Estimates, from a fitted model

Columns: ML-estimated fundamental gap [eV]; ML-estimated atomic volume [Å³]; ML-estimated highest optical phonon frequency [cm-1]
KH$_3$S$_2$O$_6$, 6.60 12.7 2200
Bi$_2$Cl$_4$O$_{13}$, 4.77 15.3 1100
BaBiBSe$_4$, 1.70 28 730
Ca$_3$Te$_2$MoO$_{10}$, 3.76 15.2 870
LaNd$_2$BiGeO$_8$, 3.37 14.9 750
Se0.9S0.1 (space group P3121), 1.92 27 350
Rb$_{1.54}$Cu$_{0.79}$Ge$_{7.21}$O$_{16}$, 3.38 13.9 1000
Sb$_8$Br$_2$Se$_{10.94}$Te$_{0.06}$, 1.25 28 220
CsAu2.88Li0.12Se2, 1.99 29 300
CsZn0.8Hg0.2F3 (space group No. 221), 5.81 16.3 440
In$_6$Hg$_9$Cl$_2$O$_{14}$, 2.23 17.0 700
CuBiSBr$_2$, 1.13 25 280
RuP$_{0.12}$As$_{1.88}$, 0.79 16.5 360
Cu1.8S0.8Bi0.2, 1.23 15.7 320
Cs$_3$B$_{1.1}$Tb$_{0.9}$Cl$_9$, 6.03 31 670
Ba$_3$V$_3$ClO$_{10}$, 3.03 17.2 950